Estimated by a model fitted to DFT

compound; symmetry; system; method; result
HfO2; Pca21; Cu_i defect next to In substituting for Hf; ML-HSE06; defect-pair binding energy for In_Hf(-1) + Cu_i(-1) → In_Hf–Cu_i(-2) 0.2 eV
3C-SiC; -; Cl_C substitution paired with a Cl_Si substitution; ML-HSE06; binding energy (positive if they attract) (Cl_C(+3) + Cl_Si(+1) → Cl_C–Cl_Si(+4)) 0.05 eV